According to ML-r2SCAN+rVV10, Sr₂PdO₃(001) (Immm) covered by CuAl(101̄) (C2/m) (remark: this method failed a lab check) has a work of separation of 1.6 J/m².
According to ML-r2SCAN+rVV10, Li₂O(111) (Fm3̄m) covered by Pd₃S(110) (Cmcm) (remark: this method failed a lab check) has a work of separation of 0.9 J/m².
At the ML-r2SCAN+rVV10 level, CaF₂(110) (Fm3̄m) covered by Cs₂PtC₂(101̄0) (P3̄m1) (remark: this method failed a lab check) shows a work of separation of 0.4 J/m².
According to ML-r2SCAN+rVV10, Fm-3m Al(111) on Fd-3m HfMo2(111) (remark: this method failed a lab check) has a work of separation of 4.4 J/m².